Machine-learning estimates, not calculations

Crystal  Symmetry  System  Method  Remark  Result
α-Al2O3  -  Zn replacing an Al atom beside Fe on the Al site  surrogate HSE06  -  binding energy of the -1 complex 0.13 eV
wurtzite ZnO  P63mc  nearest-neighbor pair of a vacancy on the zinc site and substitutional silver on the zinc sublattice  estimated HSE06  shallow levels aren't counted  transition level above valence band (-1/-2) 1.22 eV
3C-SiC  F-43m  Mo on Si's site next to interstitial Co  ML-predicted HSE06  shallow levels aren't counted  transition level below conduction band (+3/+2) 2.03 eV
cubic Sc2O3  Ia-3  complex of B replacing a Sc atom and a Nb_Sc substitution  ML-HSE06  -  complex binding energy, B_Sc(0) + Nb_Sc(+1) → B_Sc–Nb_Sc(+1) 0.5 eV
c-BAs  -  S_As-Be_i pair  ML-HSE06  -  binding energy at E_F = the conduction band's bottom 0.56 eV
Hf0.5Zr0.5O2 in hafnia's polar orthorhombic form, with Hf and Zr in alternate (001) planes  -  complex of Hf at an interstitial site and one Na atom in place of a host Hf atom at nearest-neighbour separation  surrogate HSE06  -  fixed-charge binding energy for Na_Hf(-1) + Hf_i(+4) → Na_Hf–Hf_i(+3) 1.88 eV
diamond cubic Si  Fd-3m  Si monovacancy adjacent to the Cr-on-Si substitution  ML-estimated HSE06  shallow levels aren't counted  location of ε(-1/-2) above the valence band edge 1.03 eV
alpha-GaN  -  first-neighbour pair formed by substitutional Si on the Ga site and one Mn atom in an interstitial position  ML-HSE06  -  energy lowering upon pairing, Si_Ga(+1) + Mn_i(+2) → Si_Ga–Mn_i(+3) -0.98 eV
GaAs  F-43m  interstitial F diffusion, zinc-blende, charge +1  ML-estimated r2SCAN  -  migration barrier 1.29 eV
monoclinic HfO2  -  Cu in place of one Hf atom paired with a Ta_Hf substitution  surrogate HSE06  -  binding energy with pair and constituents neutral 4.06 eV
m-ZrO2  -  interstitial Fe atom directly beside the B-on-Zr substitution  surrogate HSE06  -  binding energy (positive if they attract) (Fermi level at the host's own trapped hole's level) 0.9 eV
cubic BN  -  Na substituting for B beside a C_N substitution  surrogate HSE06  shallow levels aren't counted  ε(-2/-3) − E_V 4.08 eV
rutile GeO2  -  strontium replacing a germanium atom beside boron on the germanium site  estimated HSE06  shallow levels aren't counted  ε(+1/0) above the valence band maximum 0.52 eV
bulk 2H-WSe2  -  Hf_W-Cl_i complex  estimated HSE06  shallow levels aren't counted  thermodynamic charge transition level (0/-1) from the valence band 0.24 eV
bulk 2H-MoS2  -  interstitial O atoms in the 0 charge state  ML-predicted HSE06  -  energy barrier for diffusion (excluding formation) 1.57 eV
LiTaO3  -  As substituting O and migrating via a O vacancy with charge -1, rhombohedral  ML-estimated HSE06  -  migration barrier 3.54 eV
fcc Ir  -  La on Ir moving with a neighbouring V_Ir  estimated r2SCAN  -  migration enthalpy 2.85 eV
wurtzite AlN  P63mc  As atom occupying an Al site next to a K interstitial  estimated HSE06  -  complex binding energy, As_Al(0) + K_i(+1) → As_Al–K_i(+1) 0.47 eV
SiO2  P3221  interstitial antimony diffusion, α-quartz, charge 0  surrogate HSE06  -  migration barrier 0.7 eV
CuAu-I ordered InGaAs2  P-4m2  extra Cu atom between lattice sites in the first coordination shell of the Y_In substitutional defect, an ordered alloy  ML-HSE06  -  neutral binding energy 0.11 eV
zinc-blende cadmium telluride  -  vanadium interstitial paired with a silicon-for-cadmium substitution  ML-estimated DFT-HSE06  -  binding energy (positive if they attract) (between neutral defects) 0.65 eV
zinc-blende SiGe  -  interstitial H atom and Pt occupying one Ge site on neighbouring sites, an ordered alloy  estimated HSE06  shallow levels aren't counted  transition level above valence band (0/-1) 0.46 eV
bixbyite Y2O3  -  Ba_Y substitutional defect directly beside H at an interstitial site  ML-predicted HSE06  -  pair binding energy (Ba_Y(-1) + H_i(+1) → Ba_Y–H_i(0)) 0.42 eV
La2O3  P-3m1  Co atom at an interstitial site with charge +3, hexagonal  ML-HSE06  -  migration energy 1.45 eV
zinc-blende AlAs  F-43m  Te substituting for As directly beside an interstitial Cu atom  ML-estimated HSE06  shallow levels aren't counted  location of ε(+2/0) above the valence band edge 1.45 eV
hcp Ti  -  Mn_Ti–V_Ti pair  estimated r2SCAN  -  migration enthalpy 0.73 eV
beta-Si3N4  P63/m  As_N-Nb_Si complex  ML-predicted HSE06  shallow levels aren't counted  ε(+3/+2) above the valence band maximum 0.18 eV
rutile SnO2  -  substitutional zirconium on the tin sublattice beside niobium replacing a tin atom  ML-estimated HSE06  -  complex binding energy with E_F at the conduction band's bottom 0.17 eV
crystalline InGaZnO4, with Ga and Zn ordered in rows  -  nearest-neighbor pair of Sn replacing a Zn atom and Ba substituting for In  surrogate HSE06  -  complex binding energy with E_F at the valence band's top -0.3 eV
ZnS  F-43m  migration of interstitial beryllium, zinc-blende, charge +2  estimated HSE06  -  migration barrier 0.8 eV
ZrSiO4  I41/amd  first-neighbour pair formed by an interstitial Mn atom and an interstitial Si atom  ML-estimated HSE06  shallow levels aren't counted  -1/-2 thermodynamic level (from VBM) 5.93 eV
CaF2  Fm-3m  W_Ca-N_i pair  ML-predicted HSE06  -  binding energy (attraction positive) for W_Ca(0) + N_i(-1) → W_Ca–N_i(-1) 1.16 eV